Machine-learning estimates, not calculations

formula & symmetry & system & method & remark & result \\
\hline
4H-silicon carbide & P6$_3$mc, No. 186 & $\mathrm{Al_{Si}}$-$\mathrm{Ni_{i}}$ complex & ML-predicted hybrid DFT (HSE06) & shallow levels aren't counted & acceptor level (-1/0) above E$_v$ 1.7 eV \\
rutile stannic oxide & - & $\mathrm{Li_{Sn}}$-$\mathrm{Vac_{Sn}}$ complex & ML-estimated hybrid DFT (HSE06) & shallow levels aren't counted & double acceptor level (-2/-1) above E$_v$ 1.83 eV \\
germanium-I & - & $\mathrm{Si_{Ge}}$-$\mathrm{Mn_{i}}$ complex & ML-estimated hybrid DFT (HSE06) & - & E$_{bind}$ (p-type limit, E$_F$ = E$_v$, energy released on pairing) 0.04 eV \\
Ga2O3 & C2/m & Ni migration by the interstitial mechanism, β-phase, charge 0 & ML-hybrid DFT (HSE06) & - & migration barrier 0.37 eV \\
o-hafnium dioxide & Pca2$_1$, No. 29 & $\mathrm{Lu_{Hf}}$-$\mathrm{W_{Hf}}$ complex & ML-hybrid DFT (HSE06) & - & E$_{bind}$ ($\mathrm{Lu_{Hf}}^{-1}$ + $\mathrm{W_{Hf}}^{-3}$ → ($\mathrm{Lu_{Hf}}$-$\mathrm{W_{Hf}}$)$^{-4}$, energy released on pairing) -0.29 eV \\
wurtzite BeO & P63mc & Li on Be's site next to Sb on Be's site & ML-hybrid DFT (HSE06) & shallow levels aren't counted & transition level (-4/-2) above E$_v$ 9.42 eV \\
c-silicon & - & $\mathrm{Ru_{Si}}$-$\mathrm{Sb_{Si}}$ complex & ML-estimated hybrid DFT (HSE06) & shallow levels aren't counted & double donor level (+1/+2) above E$_v$ 0.33 eV \\
wurtzite gallium(III) nitride & P6$_3$mc, No. 186 & $\mathrm{Vac_{Ga}}$-$\mathrm{Li_{i}}$ complex & ML-estimated hybrid DFT (HSE06) & - & E$_{bind}$ ($\mathrm{Vac_{Ga}}^{0}$ + $\mathrm{Li_{i}}^{+1}$ → ($\mathrm{Vac_{Ga}}$-$\mathrm{Li_{i}}$)$^{+1}$, energy released on pairing) 1.09 eV \\
ZnSe (zinc(II) selenide) & F$\bar{4}$3m, No. 216 & Zn-vacancy-assisted migration of Zn-site Cu, zinc-blende, q = -2 & surrogate DFT (r2SCAN) & - & migration barrier 1.31 eV \\
alpha-Al2O3 & R-3c & P on Al's site next to Sn on Al's site & surrogate hybrid DFT (HSE06) & - & E$_{bind}$ ($\mathrm{P_{Al}}^{0}$ + $\mathrm{Sn_{Al}}^{+1}$ → ($\mathrm{P_{Al}}$-$\mathrm{Sn_{Al}}$)$^{+1}$, energy released on pairing) 0.6 eV \\
cubic boron arsenide & - & $\mathrm{Cl_{As}}$-$\mathrm{O_{i}}$ complex & surrogate hybrid DFT (HSE06) & - & E$_{bind}$ ($\mathrm{Cl_{As}}^{+2}$ + $\mathrm{O_{i}}^{0}$ → ($\mathrm{Cl_{As}}$-$\mathrm{O_{i}}$)$^{+2}$, energy released on pairing) 0.57 eV \\
alpha-quartz silicon dioxide & - & $\mathrm{Hf_{Si}}$-$\mathrm{Y_{Si}}$ complex & surrogate hybrid DFT (HSE06) & - & E$_{bind}$ ($\mathrm{Hf_{Si}}^{0}$ + $\mathrm{Y_{Si}}^{0}$ → ($\mathrm{Hf_{Si}}$-$\mathrm{Y_{Si}}$)$^{0}$, energy released on pairing) 0.43 eV \\
monoclinic ZrO2 & P21/c & B on Zr's site next to Ta on Zr's site & ML-predicted hybrid DFT (HSE06) & - & E$_{bind}$ ($\mathrm{B_{Zr}}^{-2}$ + $\mathrm{Ta_{Zr}}^{0}$ → ($\mathrm{B_{Zr}}$-$\mathrm{Ta_{Zr}}$)$^{-2}$, energy released on pairing) 0.38 eV \\
C (carbon) & Fd$\bar{3}$m, No. 227 & Fe diffusing interstitially, diamond-cubic, q = 0 & ML-estimated DFT (r2SCAN) & - & migration barrier 1.97 eV \\
InGaZnO$_4$ (IGZO) & P2/m, No. 10 & $\mathrm{Nb_{Zn}}$-$\mathrm{Vac_{Zn}}$ complex, alloy in an ordered configuration & ML-estimated hybrid DFT (HSE06) & shallow levels aren't counted & triple donor level (+2/+3) below E$_c$ 2.94 eV \\
HfZrO4 & Pc & Ag on Hf's site next to Ti on Hf's site, an ordered alloy & ML-predicted hybrid DFT (HSE06) & shallow levels aren't counted & transition level (-5/-4) below E$_c$ 0.04 eV \\